Estimates, from a fitted model

For each compound: ML-estimated surface electron affinity [electron-volts]; ML-estimated average volume per atom [Å³]; ML-estimated Debye temperature θ_D [K]
Na2CeBr5: 3.11 30.6 170
Pb3Se5Si: 3.90 27.9 150
BaAlBiSe4: 3.34 29.9 180
SnH5SrI3N2: 2.83 21.7 150
As2H18WC6Cl4: 2.89 12.01 210
Cs2AgBiBr2.4I3.6: 3.63 40.4 120
CsHgAsO3: 2.09 20.6 160
Al3CH6NSn: 3.17 12.65 390
ZrBr2.8126Cl0.0574: 4.52 30.9 150
InSe0.06Te0.94: 4.21 30.6 160
CdH4C3SBrO3: 2.91 13.34 220
Ga2Te9Y4: 4.16 31.4 200
AsCuS2 (Pnma, no. 62): 3.80 19.07 310
BaAg2GeTe4 (P31, no. 144): 4.23 31.7 150
Zn1.51Sn0.49N2: 4.33 12.41 460
Ne0.99Sc0.01: -0.80 18.79 97
BaTl2SnS4 (P31, no. 144): 3.40 28.3 160
CdBr3: 4.74 29.9 140
Sn0.9824Te0.8Se0.2: 4.14 30.8 200
CH6NMnCl3: 2.54 12.99 260
LiSrN: 1.78 17.35 370